Estimated by a model fitted to DFT

orthorhombic Y₃Ge₅(010) on trigonal NiTe₂(0001) by estimated r2SCAN+rVV10 -> work of separation 1.06 J m-2
WC-type ZrTe(101̄0) on rhombohedral RbLaO₂(0001) by estimated r2SCAN+rVV10 (remark: this method failed a lab check: work of separation) -> work of separation 0.32 J m-2
MgCu2-type ZrW₂(110) on tetragonal CoPt(101) by estimated r2SCAN+rVV10 -> work of separation 4.5 J m-2
P42/mnm IrO2(100) on Fm-3m Pt(110) by estimated r2SCAN+rVV10 -> work of separation 2.54 J m-2
P63/mmc TiSe(10-10) on Fm-3m ZrB12(100) by estimated r2SCAN+rVV10 -> work of separation 1.79 J m-2
trigonal Ti₆O(0001) on body-centered cubic Na(111) by estimated r2SCAN+rVV10 -> work of separation 1.35 J m-2
hexagonal ScTe(101̄0) on cubic ZrRu(111) by estimated r2SCAN+rVV10 -> work of separation 2.39 J m-2
cubic TiN(100) on hexagonal Ti₃Se₄(101̄0) by estimated r2SCAN+rVV10 -> work of separation 1.37 J m-2
orthorhombic CuSe₂(010) on trigonal AgScSe₂(0001) by estimated r2SCAN+rVV10 (remark: this method failed a lab check: work of separation) -> work of separation 0.75 J m-2
γ-Ni(100) on hexagonal Pt₂Ge(101̄0) by estimated r2SCAN+rVV10 -> work of separation 4.16 J m-2
tetragonal V₈N(100) on cubic NiMnSb(100) by estimated r2SCAN+rVV10 -> work of separation 4.18 J m-2
P213 CoSi(100) on Pnma TiB(001) by estimated r2SCAN+rVV10 -> work of separation 3.93 J m-2